Q: What does ML-HSE give for Rb4Gd4SiGe3S16 in P212121?
A: The estimated E_gap is 3.4 eV.

Task: estimate the ML-r2SCAN+rVV10 result for Ba3Pd2Sb3 in P63/mcm.
Answer: estimated E_gap 0.0 eV

Task: estimate the ML-r²SCAN result for La9Ga8Au16O3 in C2/m, #12.
Answer: estimated E_gap 0.0 eV

Task: estimate the ML-r2SCAN+rVV10 with HSE06 band edges result for P-6m2 WC(10-10) on Pnma LaBO3(011) (remark: this method failed a lab check).
Answer: n-type Schottky barrier height 5.3 eV

Task: estimate the ML-HSE result for Zr_Y in KBaYSi2O7 in P2_1/c, #14 (remark: further charges may be stable).
Answer: (+1/0) charge transition level above the VBM 5.7 eV

Q: What does ML-r²SCAN give for the (1 1 2) face of K3Ca2PN4 in C2/m, #12?
A: The ionization energy is 1.6 eV.

Task: estimate the ML-HSE result for the (1 0 0) face of K3InBi2 in Ibam, #72 (from the bulk band edges).
Answer: ionization energy 2.9 eV

Task: estimate the ML-r²SCAN result for Mg3SeTe2 in Immm, #71 (remark: without LO-TO splitting).
Answer: top zone-centre optical mode 233 cm-1